Machine-learning estimates, not calculations

Formula, Case, Functional, Remark, Result
4H-SiC, beryllium interstitial paired with interstitial hydrogen, ML-HSE06, shallow levels aren't counted, ε(+1/-1) above the valence band maximum 2.85 eV
monoclinic HfO2, Al substituting for Hf as a nearest neighbour of the Cu_i defect, ML-predicted HSE06, shallow levels aren't counted, E(+1/0) − E_VBM 2.87 eV
α-quartz SiO2, nearest-neighbor pair of a N interstitial and substitutional Re on the Si sublattice, ML-HSE06, shallow levels aren't counted, (+2/+1) level measured from the valence band maximum 1.24 eV
diamond cubic Si, Au on Si's site next to interstitial N, ML-predicted HSE06, shallow levels aren't counted, transition level above valence band (0/-1) 0.73 eV